Predictions of a model fitted to DFT for possibly hypothetical materials

ML-r2SCAN+rVV10 run on tetragonal CuBS2(101)/tetragonal BaO2(001) junction (remark: this method failed a lab check) finished: work of separation W_sep = 0.61 J m⁻²
ML-r2SCAN+rVV10 run on cubic PaAs(100)/cubic BeS(100) junction (remark: this method failed a lab check) finished: work of separation W_sep = 1.24 J m⁻²
ML-r2SCAN+rVV10 run on hexagonal Co(10-11)/tetragonal Bi2O2Se(112) junction (remark: this method failed a lab check) finished: work of separation W_sep = 1.69 J m⁻²
ML-r2SCAN+rVV10 run on orthorhombic FeSi2(110)/trigonal SnS2(0001) junction (remark: this method failed a lab check) finished: work of separation W_sep = 1.21 J m⁻²
ML-r2SCAN+rVV10 run on tetragonal Cu2ZnGeSe4(001)/orthorhombic Ag3Sn(100) junction (remark: this method failed a lab check) finished: work of separation W_sep = 0.88 J m⁻²
ML-r2SCAN+rVV10 run on orthorhombic BaCO3(101)/orthorhombic ScAlN2(010) [wurtzite (10-10)] junction (remark: this method failed a lab check) finished: work of separation W_sep = 1.15 J m⁻²
ML-r2SCAN+rVV10 run on hexagonal YCuO2(11-20)/cubic Ge(110) junction (remark: this method failed a lab check) finished: work of separation W_sep = 1.12 J m⁻²
ML-r2SCAN+rVV10 run on hexagonal Ti(0001)/tetragonal AgAuF4(100) junction (remark: this method failed a lab check) finished: work of separation W_sep = 6.67 J m⁻²
ML-r2SCAN+rVV10 run on Pm-3m CoAl(110) on P63mc AlN(10-10) (remark: this method failed a lab check) finished: work of separation W_sep = 2.20 J m⁻²
ML-r2SCAN+rVV10 run on cubic BaS(100)/rhombohedral RbTmO2(10-11) junction, lattice match 2 (remark: this method failed a lab check) finished: work of separation W_sep = 0.44 J m⁻²
ML-r2SCAN+rVV10 run on Fd-3m Ge(100) on Pnma GdScO3(100) (remark: this method failed a lab check) finished: work of separation W_sep = 1.22 J m⁻²
ML-r2SCAN+rVV10 run on tetragonal TeO2(101)/tetragonal CuInSe2(110) junction (remark: this method failed a lab check) finished: work of separation W_sep = 0.48 J m⁻²
ML-r2SCAN+rVV10 run on monoclinic SnNb2O6(100)/cubic ScNiBi(100) junction (remark: this method failed a lab check) finished: work of separation W_sep = 1.13 J m⁻²
ML-r2SCAN+rVV10 run on Fm-3m NaBr(100) on P63mc ZnO(0001)A (remark: this method failed a lab check) finished: work of separation W_sep = 0.92 J m⁻²
ML-r2SCAN+rVV10 run on cubic LiZnP(110)/hexagonal ZnO(10-10) junction (remark: this method failed a lab check) finished: work of separation W_sep = 1.17 J m⁻²
ML-r2SCAN+rVV10 run on cubic CaF2(110)/rhombohedral PdCoO2(0001) junction, lattice match 2 (remark: this method failed a lab check) finished: work of separation W_sep = 1.35 J m⁻²